Task: estimate the ML-r²SCAN+rVV10 result for a (0001) slab of Rb8AuI4Br3 (R-3m).
Answer: E_vac − E_VBM 5.4 eV

Task: estimate the ML-r²SCAN+rVV10 with HSE06 band edges result for 1L Bi2Te3/VSe2 (remark: this method failed a lab check).
Answer: n-SBH 0.0 eV